Learned estimates of DFT results for materials that may not exist (not calculations).

| Compound | Theory | Remark | Predicted Tauc gap [eV] |
|---|---|---|---|
| gallium-silicon-arsenic-selenium glass (3 at.% Ga, 26 at.% Si, 12 at.% As and 59 at.% Se) | ML-r2SCAN with HSE06's shift | a learned potential made the glass; this method failed a lab check | 2.18 |
| Zr$_{21.7}$La$_{5.6}$Te$_{5.6}$Zn$_{2.1}$O$_{65}$ glass | ML-r2SCAN with HSE06's shift | a learned potential made the glass; this method failed a lab check | 4.31 |
| Hf$_{22.8}$Zn$_{15.8}$O$_{61.4}$ glass | ML-r2SCAN with HSE06's shift | a learned potential made the glass; this method failed a lab check | 4.69 |
| antimony-tellurium-selenium glass (32 at.% Sb, 34 at.% Te and 34 at.% Se) | ML-r2SCAN with HSE06's shift | a learned potential made the glass; this method failed a lab check | 0.83 |
| amorphous Ti67Al33 oxide | ML-r2SCAN with HSE06's shift | a learned potential made the glass; this method failed a lab check | 4.10 |
| In$_{19.5}$Ta$_{14.7}$O$_{65.9}$ glass | ML-r2SCAN with HSE06's shift | a learned potential made the glass; this method failed a lab check | 3.88 |
| amorphous Li48Na33Si19 oxide | ML-r2SCAN with HSE06's shift | a learned potential made the glass; this method failed a lab check | 4.85 |
| amorphous Ta79Pb16Ti5 oxide | ML-r2SCAN with HSE06's shift | a learned potential made the glass; this method failed a lab check | 4.37 |